Estimates for ideal, clean interfaces

1. hexagonal NbGe2(10-10)/monoclinic Pt3Si(11-1): estimated r2SCAN+rVV10 work of interfacial separation 3.28 J/m²
2. cubic TaN(100)/hexagonal YCu5(10-10): estimated r2SCAN+rVV10 work of interfacial separation 2.49 J/m²
3. orthorhombic CuTe(001)/cubic LiTl(100): estimated r2SCAN+rVV10 work of interfacial separation 1.06 J/m²
4. Fm-3m Cu(111) on Fm-3m CaTe(100): estimated r2SCAN+rVV10 (remark: this method failed a lab check: work of separation) work of interfacial separation 0.99 J/m²
5. cubic Cu15Si4(110)/monoclinic Pt5Se4(001): estimated r2SCAN+rVV10 work of interfacial separation 2.11 J/m²
6. P-6m2 WC(10-10) on P-3m1 Li2CeP2(0001): estimated r2SCAN+rVV10 (remark: this method failed a lab check: work of separation) work of interfacial separation 0.96 J/m²
7. I4/mmm In(001) on Pm-3m YbHg(100): estimated r2SCAN+rVV10 work of interfacial separation 1.95 J/m²
8. cubic Cu2O(111)/cubic PbSe(100): estimated r2SCAN+rVV10 work of interfacial separation 1.09 J/m²
9. cubic Al(100)/cubic YPt2(100): estimated r2SCAN+rVV10 work of interfacial separation 3.5 J/m²
10. cubic Mo(110)/orthorhombic AlO2H(100): estimated r2SCAN+rVV10 (remark: this method failed a lab check: work of separation) work of interfacial separation 0.74 J/m²
11. Fm-3m PtIn2(111) on Fm-3m Co2FeAl(110): estimated r2SCAN+rVV10 work of interfacial separation 2.2 J/m²
12. cubic NdSe(100)/cubic UO3(100): estimated r2SCAN+rVV10 (remark: this method failed a lab check: work of separation) work of interfacial separation 2.29 J/m²